{"formula": "ScNi₄Cd", "sg": "F-43m, No. 216", "xc": "ML-r2SCAN", "bulk resistivity at room temperature [μΩ cm]": 12.0}
{"formula": "3C-SiC (001) covered by LaZn", "xc": "ML-r2SCAN with HSE06 band edges", "remark": "this method failed a lab check", "Ec − EF at the interface [eV]": 0.44}
{"formula": "ordered Ca₀.₇₅Sr₀.₂₅TiO₃", "sg": "I4mm, No. 107", "case": "Ca–Sr antisite pair, charge: 0", "xc": "ML-r2SCAN", "total energy change on exchanging the positions of two nearby atoms [eV]": 0.03}
{"formula": "Ba2Si5N8", "sg": "Pmn21", "case": "interstitial Li", "xc": "an ML model of the study of a defect (r2SCAN, against HSE06's band edges)", "remark": "further charges may be stable", "defect formation energy for a midgap Fermi level, minimized over the allowed atomic chemical potentials [eV]": 1.00}
{"formula": "O dissolved in Au at 750 K", "xc": "ML-r2SCAN", "ΔG_seg at grain boundaries [eV]": -0.35}
{"formula": "amorphous La66Al34 oxide", "xc": "ML-r2SCAN+rVV10", "remark": "a learned potential made the glass", "density (d) [g/cm³]": 5.43}
{"formula": "AgRh₈", "sg": "I4/mmm, No. 139", "xc": "ML-r2SCAN", "plasma energy [eV]": 5.26}
{"formula": "junction between In₀.₆₂₅Al₀.₃₁₂₅Ga₀.₀₆₂₅As and GaAs₁₋ₓSbₓ (x = 0.375) on a (001) GaAs substrate", "xc": "ML-HSE06 + SOC", "remark": "this method failed a lab check", "VBO (In₀.₆₂₅Al₀.₃₁₂₅Ga₀.₀₆₂₅As relative to GaAs₀.₆₂₅Sb₀.₃₇₅) [eV]": -0.49}
{"formula": "Be₂C", "sg": "P3₁, No. 144", "xc": "ML-r2SCAN", "E_f [eV atom⁻¹]": -0.13}
{"formula": "CoPtSn₄", "sg": "P4/mmm, No. 123", "xc": "ML-r2SCAN", "plasma energy [eV]": 4.83}
{"formula": "junction between β-AlInₓGa₁₋ₓO₃ (x = 0.25) and β-Al₀.₂₅In₀.₂₅Ga₁.₅O₃ on a (−201) β-Al₁.₂₅In₀.₅Ga₀.₂₅O₃ substrate", "xc": "an ML model of a dielectric-dependent hybrid + SOC", "remark": "this method failed a lab check", "CBO (β-Al₀.₂₅In₀.₂₅Ga₁.₅O₃ relative to β-AlIn₀.₂₅Ga₀.₇₅O₃) [eV]": -0.49}
{"formula": "(NH4)8Sn(SBr6)3Br6", "sg": "Pm-3m", "xc": "ML-HSE06+D3", "estimated energy band gap [eV]": 2.29}